Calculated results with some random noise added

Q: What does approximate HSE06 give for W replacing a Hf atom beside a Si atom occupying a Hf site in monoclinic HfO2?
A: The +3/+2 level, VBM-referenced is 0.46 eV.